Estimated by a model fitted to DFT

| crystal | space group | case | functional | remark | result |
|---|---|---|---|---|---|
| alpha-SnO | P4/nmm | In on Sn's site next to interstitial Mn | ML-HSE06 | - | binding energy for E_F pinned at the conduction band's bottom 0.56 eV |
| zinc-blende InP | F-43m | first-neighbour pair formed by the Cu_i defect and a single Mn atom replacing In | surrogate HSE06 | - | fixed-charge binding energy (q = +1) 0.32 eV |
| antiferrodistortive SrTiO3 | - | nearest-neighbour configuration of F on the O sublattice and B at a site normally held by Ti | ML-estimated HSE06 | - | binding energy of the pair in charge state +1 0.21 eV |
| 4H-SiC | P63mc | complex of a Cl atom occupying a C site and F substituting for C | estimated HSE06 | - | binding energy in the neutral charge state 1.91 eV |
| alpha-Al2O3 | R-3c | W substituting for Al as a nearest neighbour of the Hf_Al substitutional defect | ML-predicted HSE06 | - | binding energy (positive if they attract) (Hf_Al(+1) + W_Al(+2) → Hf_Al–W_Al(+3)) -0.7 eV |
| wurtzite AlN | P63mc | nearest-neighbor pair of gallium on the aluminum site and an arsenic atom occupying a nitrogen site | ML-predicted HSE06 | shallow levels aren't counted | (+2/+1) level measured from the valence band maximum 0.72 eV |
| c-BN | - | Ag on B's site next to Zn on B's site | ML-estimated HSE06 | - | Fermi-level-dependent binding energy at the conduction band's bottom -1.45 eV |
| InGaZnO4 | P2/m | tellurium in place of one oxygen atom beside substitutional tin on the indium sublattice, an ordered alloy | ML-predicted HSE06 | shallow levels aren't counted | E(+3/+1) − E_VBM 0.75 eV |
| bulk 2H-WSe2 | - | Al_W substitution next to Ca on the W site | surrogate HSE06 | - | binding energy for Al_W(0) + Ca_W(0) → Al_W–Ca_W(0) 1.31 eV |
| diamond-cubic Ge | - | S on the Ge sublattice and the Co_i defect on neighbouring sites | surrogate HSE06 | - | binding energy associated with S_Ge(0) + Co_i(+1) → S_Ge–Co_i(+1) 0.74 eV |
| wurtzite GaN | P63mc | substitutional W on the Ga sublattice paired with a Be interstitial | ML-estimated HSE06 | - | complex binding energy for total charge +5 -2.45 eV |
| bixbyite In2O3 | - | Cl on O's site next to a vacancy of O | ML-HSE06 | shallow levels aren't counted | transition level above valence band (+3/+2) 2.27 eV |
| β-Ga2O3 | - | As_O-H_i complex | ML-predicted HSE06 | shallow levels aren't counted | +6/+4 thermodynamic level below the CBM 3.41 eV |
| silicon | - | complex of an extra, interstitial C atom and a Ni interstitial | ML-estimated HSE06 | shallow levels aren't counted | depth of the 0/-1 level below the CBM 0.16 eV |
| rutile SnO2 | - | Ca atom occupying a Sn site next to Ga replacing a Sn atom | ML-HSE06 | - | binding energy of the complex formed via Ca_Sn(-1) + Ga_Sn(-1) → Ca_Sn–Ga_Sn(-2) 0.2 eV |
| Hf0.5Zr0.5O2 in hafnia's polar orthorhombic form, with Hf and Zr in alternate (001) planes | - | Lu-on-Hf substitution next to one Ga atom in place of a host Zr atom | estimated HSE06 | shallow levels aren't counted | thermodynamic +1/0 level above the valence band 0.6 eV |